TiN in contact with InAlAs2(110) by ML-r2SCAN meta-GGA => specific interface energy γi 1.79 J/m2
Li2Tl2USe4 (C2/m), neutral Li vacancy, Li-rich by ML-r2SCAN meta-GGA => E_form 2.26 eV
Ca3Cd3Fe4O12 (C2), temperature: 300 by ML-r2SCAN meta-GGA => average lattice thermal conductivity κL at 300 K without isotope scattering (Boltzmann transport equation, r2SCAN) 3.8 W/(m·K)
Co7As (P-6m2), (0001) facet by ML-r2SCAN meta-GGA => work function Φ 4.79 eV